C18H20Au2N8 [P-1] by ML-r²SCAN+rVV10 -> electron density-of-states effective mass 3.6 m_0